Learned estimates of DFT results for possibly hypothetical materials (not simulated directly).

When a neutral O vacancy in CsKHfO3 (Cmcm) (O-rich) is calculated with ML-r²SCAN, the ΔE$_f$ is 6.36 eV. When a neutral vacancy on the Ag sublattice (VAg) in AgZn$_2$GaSe$_4$ (I$\bar{4}$2m, no. 121) (Ag-rich) is calculated with ML-r²SCAN, the ΔE$_f$ is 0.86 eV. When a neutral vacancy on the Al sublattice (VAl) in ordered Al$_{0.6}$In$_{0.4}$ (P$\bar{3}$m1, no. 164) (Al-rich) is calculated with ML-r²SCAN, the ΔE$_f$ is 0.10 eV. When a neutral vacancy on the S sublattice (VS) in La$_3$Se$_2$S (Immm, no. 71) (S-rich) is calculated with ML-r²SCAN, the ΔE$_f$ is 5.13 eV. When a neutral vacancy on the Be sublattice (VBe) in zinc-blende beryllium oxide (Be-rich) is calculated with ML-r²SCAN, the ΔE$_f$ is 9.84 eV. We ran ML-r2SCAN+rVV10 on a neutral vacancy on the O sublattice (v$_{\mathrm{O}}$) in CsTaV$_2$O$_8$ (P2$_1$/m, no. 11) (O-rich) and found that its ΔE$_f$ is 3.91 eV. We ran ML-r²SCAN on a neutral vacancy on the Zr sublattice (VZr) in MgZr$_9$P$_2$N$_{16}$ (Cmc2$_1$, no. 36) (Zr-rich) and found that its ΔE$_f$ is 8.66 eV. We ran ML-LDA on a neutral N vacancy in TlYHf2N2 (P63/mmc) (N-rich) and found that its ΔE$_f$ is 4.58 eV. We ran ML-r²SCAN on a neutral O vacancy in Gd3Zr3Nb4O4 (P-43m) (O-rich) and found that its ΔE$_f$ is 6.34 eV. When a neutral vacancy on the N sublattice (VN) in Ta$_5$In$_3$Bi$_2$N$_{10}$O$_5$ (P2$_1$/m, no. 11) (N-rich) is calculated with ML-r²SCAN, the ΔE$_f$ is 1.28 eV. When a neutral vacancy on the N sublattice (VN) in Ta$_2$NbN$_5$ (P$\bar{1}$, no. 2) (N-rich) is calculated with ML-r²SCAN, the ΔE$_f$ is 2.25 eV. We ran ML-r²SCAN on a neutral vacancy on the O sublattice (VO) in Sr$_3$Al$_4$O$_9$ (P$\bar{1}$, no. 2) (O-rich) and found that its ΔE$_f$ is 6.37 eV. We ran ML-r²SCAN on a neutral Ni vacancy in La2NiIrO6 (P21/c) (Ni-rich) and found that its ΔE$_f$ is 1.71 eV. When a neutral vacancy on the C sublattice (v$_{\mathrm{C}}$) in NbVCSe$_2$ (P3m1, no. 156) (C-rich) is calculated with ML-r²SCAN, the ΔE$_f$ is 1.67 eV. We ran ML-r²SCAN on a neutral Te vacancy in LaY4NpTl6Te12 (Pm) (Te-rich) and found that its ΔE$_f$ is 3.40 eV. We ran ML-GGA-PBEsol on a neutral vacancy on the N sublattice (VN) in LuTaN$_2$ (R$\bar{3}$m, no. 166) (N-rich) and found that its ΔE$_f$ is 3.20 eV.